Throughout this document, values are a machine-learned model's estimates of what the named functional would produce, not calculations or measurements. Some random noise has been added.

Entry for a dopant-vacancy complex of composition Al4V in silicon: ML-predicted HSE06 total binding energy (energy released on assembling the neutral cluster from isolated neutral defects) = 5.0 eV.
Estimated neutral complex binding energy for a defect pair in SiGe, ordered as zinc blende (the real alloy is random) with a single H atom replacing Si next to the Zn_Si substitutional defect (ML-predicted HSE06): 1.2 eV.
In the ML-predicted HSE06 description of SiGe (F-43m) with a single Mn atom replacing Si sitting right next to the Sb-on-Si substitution, the binding energy (drop in energy from two distant neutral defects to one neutral pair) is 1.68 eV.
The ML-predicted HSE06 number for the defect-pair binding energy of one Pt atom in an interstitial position as a nearest neighbour of interstitial Na in silicon (remark: all defects neutral) is 1.56 eV.
The ML-predicted HSE06 number for the binding energy of SiGe, ordered as zinc blende (the real alloy is random) containing substitutional C on the Ge site and Zn on the Ge sublattice as nearest neighbours (remark: all defects neutral) is 0.1 eV.
For reference, the ML-predicted HSE06 neutral binding energy (referenced to the two isolated neutral defects, positive if pairing is favoured) for the nearest-neighbour configuration of a single Na atom replacing Ge and an interstitial Nb atom in germanium is 2.64 eV.
Turning to the nearest-neighbour pair of Hf on the Ge sublattice and Te substituting for Ge in germanium, the ML-predicted HSE06 binding energy (neutral pair relative to its separate neutral parts, positive if bound) amounts to 1.31 eV.
Turning to a single SnBe3V defect in Si (Fd-3m), the ML-predicted HSE06 total binding energy (energy released on assembling the neutral cluster from isolated neutral defects) amounts to 5.10 eV.
In the ML-predicted HSE06 description of a defect pair in SiGe (F-43m) with an interstitial Au atom next to an interstitial Au atom, the pair binding strength (energy by which the neutral pair lies below its separate neutral constituents) is 1.2 eV.
ML-predicted HSE06 puts the binding energy (neutral pair relative to its separate neutral parts, positive if bound) for the O-on-Ge substitution adjacent to substitutional C in germanium at 0.38 eV.
Next is the vacancy-centred B2V cluster in Si with an extra Ni atom between lattice sites attached (remark: all defects neutral), where ML-predicted HSE06 puts the stepwise interstitial binding energy at 2.92 eV.
Question: For the nearest-neighbour pair of Na substituting for Si and the Cr_Si substitutional defect in silicon, what is the pair binding energy (energy of the isolated neutral defects minus that of the neutral pair) in ML-predicted HSE06? Answer: about 1.25 eV.
